Surrogate-model predictions

We ran ML-DFT-HSE06 on Be on Si's site next to I on N's site in Si2N2O (space group Cmc21) and found that its Eb (positive if bound) for neutral pair from neutral constituents is 8.25 eV.